ML-r2SCAN predicts that a (10-1)-oriented Ag₂La₈Zn surface in C2/m has an E_vac − EF of 2.86 eV.